Task: estimate the ML-r²SCAN+rVV10 result for WO(As2O7) in C2/m (remark: without LO-TO splitting).
Answer: highest Γ-point phonon frequency 1099 cm^-1

Q: What does ML-r2SCAN give for the (110) face of HAsO<sub>2</sub> (metaarsenous acid) in Pna2<sub>1</sub> (from the bulk band edges)?
A: The ionization energy is 6.46 eV.

Q: What does ML-HSE06 give for amorphous Si58Y38Al4 oxynitride with 23% N (remark: a learned potential made the glass)?
A: The predicted bandgap energy with band tails included is 4.65 eV.

Task: estimate the ML-r²SCAN+rVV10 result for Ba2MnTe2F2 in P-4m2.
Answer: predicted E<sub>gap</sub> 2.09 eV

Task: estimate the ML-r2SCAN result for Fe-P-C glass (8 at.% P and 7 at.% C, balance Fe) (remark: a learned potential made the glass).
Answer: formation energy per atom 0.08 eV/atom

Task: estimate the ML-r²SCAN+rVV10 result for the K2 O2 Sr1 (0001) surface in P-3m1.
Answer: ionization energy 1.43 eV

Task: estimate the ML-r2SCAN result for the In1 O1 P4 Se1 Y8 (111) surface in Pm-3m.
Answer: specific surface energy 1.01 J m-2

Q: What does ML-r2SCAN give for the Be1 Ca3 N3 (10-10) surface in P6<sub>3</sub>/m?
A: The E<sub>vac</sub> − E<sub>F</sub> is 3.03 eV.

Q: What does ML-r2SCAN give for the (100) surface of Zr3Cu in Cmcm?
A: The r²SCAN ΔE<sub>ads</sub>(H) is -1.14 eV.

Q: What does ML-r²SCAN with HSE06 band edges give for the Pt<sub>5</sub>Ga<sub>3</sub>/3C-SiC(110) interface (remark: this method failed a lab check)?
A: The n-type Schottky barrier height is 0.67 eV.

Task: estimate the ML-PBEsol result for the Cu4 Zr5 (001) surface in I4/mmm.
Answer: E<sub>vac</sub> − E<sub>F</sub> 4.37 eV

Q: What does ML-r2SCAN give for Al11 Li6 O22 Rb5 in C2?
A: The m<sub>h</sub>* is 8.1 m₀.

Q: What does ML-r²SCAN+rVV10 give for Cu(111) deposited on La-terminated La<sub>2</sub>SiO<sub>5</sub>(010) (remark: this method failed a lab check)?
A: The reversible work per unit area to separate the interface into two free surfaces is 0.88 J m-2.

Q: What does ML-r2SCAN give for the (001) surface of Ce4OBr in I41md?
A: The specific surface energy is 0.62 J m-2.

Task: estimate the ML-r²SCAN+rVV10 with HSE06 band edges result for Pbam PbZrO3(001) on P63/mmc YCuO2(11-22).
Answer: VBM of the film relative to the substrate -0.83 eV

Task: estimate the ML-GW (G0W0 from r²SCAN) result for ordered Si<sub>0.5</sub>Ge<sub>0.5</sub>F<sub>4</sub> in R-3.
Answer: predicted E<sub>gap</sub> 11.07 eV